{"formula": "Re₂Ga₃SrGe₂", "sg": "P4mm", "xc": "ML-DFT (r2SCAN)", "B0 [GPa]": 104}